ML estimates for known or invented materials (not calculations)

[ML-r²SCAN] BaNpPO6 (Imma): spacing between the uppermost valence band and the next one of like spin = 0.067 eV
[ML-r²SCAN] trigonal rubidium osmium fluoride (Rb2OsF6) (P-3m1): spacing between the uppermost valence band and the next one of like spin = 0.482 eV